Estimated by a model fitted to DFT

Calculations on Si on Hf's site next to interstitial Li in o-HfO2 (space group Pca21) with surrogate HSE06 (remark: shallow levels aren't counted) yield a +1/-1 thermodynamic level below the CBM of 1.25 eV.
With ML-estimated HSE06, we obtain for substitutional W on the Mo site immediately neighbouring one Ga atom in place of a host S atom in 2H-MoS2 (space group P63/mmc) (remark: shallow levels aren't counted) a E_C − ε(+1/0) of 1.18 eV.
Calculations on one K atom in an interstitial position in the first coordination shell of an extra H atom between lattice sites in alpha-quartz SiO2 with ML-predicted HSE06 (remark: shallow levels aren't counted) yield a E_C − ε(0/-2) of 0.09 eV.
With surrogate HSE06, we obtain for Te substituting for C next to one Be atom in place of a host C atom in diamond (C) (remark: shallow levels aren't counted) a 0/-1 transition level relative to the CBM (downward) of 0.86 eV.
Calculations on Ga in place of one Si atom next to a N interstitial in 4H-SiC (space group P63mc) with surrogate HSE06 (remark: shallow levels aren't counted) yield a charge transition level (+2/+1) below the conduction band minimum of 3.03 eV.
With ML-estimated HSE06, we obtain for interstitial Co next to interstitial Ni in diamond cubic Si (remark: shallow levels aren't counted) a CBM-referenced depth of ε(+1/0) of 0.12 eV.